## Ti₂ZnGa [P6̄]
ML-r²SCAN results
reflectance (λ = 450 nm): 48.3 %

## Pd₆PtV₅ [Cmmm]
ML-r²SCAN results
reflectance (λ = 450 nm): 59.7 %

## NbAl₂ [C2/m]
ML-r²SCAN results
reflectance (λ = 450 nm): 49.5 %

## La2Mg15Cu2 [R-3m]
ML-r²SCAN results
reflectance (λ = 450 nm): 67.5 %